Estimates, from a fitted model

# ML-estimated room-temperature thermal conductivity [W/mK]; ML-estimated temperature of fusion [K]; ML-estimated Debye temperature [kelvins]
Rh₀.₈₆Au₀.₁₄ | 102 1927 397
Ca₂ZrTiSb₂O₁₁ | 2.26 1803 524
Ba₂As₃HO₉ | 1.53 1143 316
Mg3Al2Ge3O12 | 4.30 1897 665
PMo₃S₈ (space group P6̄m2) | 23.3 1359 290
CuSnAs2 | 15.8 812 235
O6Re2Si | 10.6 1713 532
Si₀.₇CdP₂Ge₀.₃ | 7.9 1259 352
CaH₄S₀.₉₅Mo₀.₀₅O₆ | 1.44 716 383
CrLiSe₂ (space group R3m) | 1.56 1346 279
KAsO₂F₂ | 1.70 706 262
Co₂MnSn₀.₈Sb₀.₂ | 30.6 1484 368
BaIn₂SiSe₆ | 0.54 1242 195
Ba₂HfRhO₆ | 3.77 2267 429
HfSe₅ | 3.38 972 156
Rb₉Na₆In₃P₈ | 0.94 980 211